Machine-learning estimates, not calculations

ML-estimated r2SCAN+rVV10 gives P4/mcc TaTe4(100) on P4/nmm LaOBr(001) (remark: this method failed a lab check: work of separation) a work of interfacial separation of 0.19 J/m^2.

ML-estimated r2SCAN+rVV10 predicts that tetragonal Pd₄S(100) on top of orthorhombic NaAlF₄(010) (remark: this method failed a lab check: work of separation) has a work of interfacial separation of 0.52 J/m^2.

ML-estimated r2SCAN+rVV10 gives hexagonal TiSe(10-10) on top of cubic RhSi(100) a work of interfacial separation of 1.53 J/m^2.

ML-estimated r2SCAN+rVV10 predicts that cubic Fe(110) on top of tetragonal Dy₂O₂Te(102) (remark: this method failed a lab check: work of separation) has a work of interfacial separation of 1.63 J/m^2.

ML-estimated r2SCAN+rVV10 gives I4/mmm Y2BiO2(001) on Cmcm NiB(110) a work of interfacial separation of 3.1 J/m^2.

ML-estimated r2SCAN+rVV10 predicts that AlB2-type YbSi₂(11-21) on top of orthorhombic Cu₃Sn(001) has a work of interfacial separation of 1.78 J/m^2.

ML-estimated r2SCAN+rVV10 predicts that hexagonal LaGa₂(0001) on top of hexagonal Hf(0001) has a work of interfacial separation of 3.54 J/m^2.

ML-estimated r2SCAN+rVV10 predicts that Pm-3n Nb3Sn(110) on Pm-3m PrMg(100) has a work of interfacial separation of 2.83 J/m^2.

ML-estimated r2SCAN+rVV10 predicts that cubic TbHg(110) on top of tetragonal SrMoO₄(001) (remark: this method failed a lab check: work of separation) has a work of interfacial separation of 1.4 J/m^2.

ML-estimated r2SCAN+rVV10 gives hexagonal NbN(10-10) on top of chalcopyrite-type CuPN₂(110) (remark: this method failed a lab check: work of separation) a work of interfacial separation of 0.81 J/m^2.

ML-estimated r2SCAN+rVV10 gives WC-type ZrTe(10-11) on top of tetragonal Nb₅Si₃(101) a work of interfacial separation of 3.42 J/m^2.

ML-estimated r2SCAN+rVV10 gives P63/mmc LiO(10-12) on I41/amd ScVO4(110) a work of interfacial separation of 1.25 J/m^2.